Estimated by a model fitted to DFT

a cubic Ge(111)/rhombohedral RbLuSe$_2$(0001) junction was studied in ML-predicted r2SCAN+rVV10, where its work of separation equals 0.38 J/m². a tetragonal Ti$_5$Si$_4$(101)/cubic TiN(100) junction was studied in ML-predicted r2SCAN+rVV10, where its work of separation equals 2.43 J/m². Within ML-predicted r2SCAN+rVV10, a WC-type ZrTe(10-10)/tetragonal KN$_3$(112) junction (remark: this method failed a lab check: work of separation) is found to have a work of separation of 0.27 J/m². a face-centered cubic Al(100)/trigonal ZrTe$_2$(0001) junction was studied in ML-predicted r2SCAN+rVV10, where its work of separation equals 0.52 J/m². Within ML-predicted r2SCAN+rVV10, a hexagonal C(0001)/TiO$_2$(100) [P4$_2$/mnm] junction (remark: this method failed a lab check: work of separation) is found to have a work of separation of 0.29 J/m². Within ML-predicted r2SCAN+rVV10, P4/mmm MnPt(110) on Pnnm Zr2Se(100) is found to have a work of separation of 2.53 J/m². a fcc Cu(111)/chalcopyrite AgAlTe$_2$(101) junction was studied in ML-predicted r2SCAN+rVV10 (remark: this method failed a lab check: work of separation), where its work of separation equals 1.29 J/m². Within ML-predicted r2SCAN+rVV10, a trigonal Ti$_2$O(01-11)/TiSi$_2$(111) [Fddd] junction is found to have a work of separation of 2.78 J/m².